| Formula | Space group | System | Theory | Surface formation energy [J/m2] |
|---|---|---|---|---|
| calcium platinum germanide (Ca3Pt4Ge4) | Immm | (107) face | ML-r2SCAN meta-GGA | 0.95 |